ML-r2SCAN with hybrid band edges gives amorphous Hg<sub>0.9</sub>Zr<sub>0.1</sub>O<sub>1.1</sub> on a 4H-SiC substrate (remark: a learned potential made the glass; this method failed a lab check) a conduction band offset (CBO, the insulator minus the semiconductor) of -1.2 eV.
ML-r2SCAN with hybrid band edges gives amorphous HfZnO3 on monolayer MoS2 (remark: a learned potential made the glass; this method failed a lab check) a conduction band offset (CBO, the insulator minus the semiconductor) of 1.9 eV.